crystal; symmetry; theory; result
orthorhombic Pt3Zn2Al; Pmmm, No. 47; ML-r²SCAN; predicted SOC-corrected band gap 0.0 eV
tetragonal La2Zn4AgGe3; P-4m2, No. 115; ML-r²SCAN; Q_LSP (−ε′/ε″) at 633 nm 0.0